{"formula": "Rb3FeRh2O5", "sg": "R-3m", "case": "(01-12) surface", "xc": "an ML model of the study of adsorption in HSE06+D4 (starting from r2SCAN's structures)", "HSE06-D4 Ead of N [eV]": 1.07}